Values estimated by a neural network.

the radium gold oxide Ra₈AuO₂ (space group C2/m, no. 12) was studied in ML-r²SCAN+rVV10, where its density equals 5.90 g/cm³. intermetallic SrCu₅Zn₇ (space group Imm2, no. 44) was studied in ML-DFT-r2SCAN, where its states at Fermi level with spin-orbit coupling equals 0.372 per eV per atom. Ce₈Ge₄IrRu₇ (space group P2/c, no. 13) was studied in ML-DFT-r2SCAN, where its highest plasma frequency equals 1.35 eV. C₁₉H₁₃Cl₂VO₂S (space group P1̄, no. 2) was studied in ML-r²SCAN+rVV10 shifted to the HSE06 gap, where its birefringence at 589 nm equals 0.35. Within ML-r²SCAN+rVV10, intermetallic Ca₂MnCo (space group R3m, no. 160) is found to have a resistivity times mean free path of 27.3 ×10⁻¹⁶ Ω m². Within ML-DFT-r2SCAN, Zn₃La₆Sn₂SiAs₃P₉ (space group Cm, no. 8) is found to have a density of 5.20 g/cm³. the tantalum molybdenum oxide Ta₂MoO₇ (space group P1, no. 1) was studied in ML-r²SCAN+U+rVV10, where its density equals 7.94 g/cm³. Fd-3m Ge(110) on Fm-3m BaTe(100), fit 2 was studied in ML-r²SCAN+rVV10 with HSE06 band edges, where its conduction offset (film less substrate) equals -0.05 eV.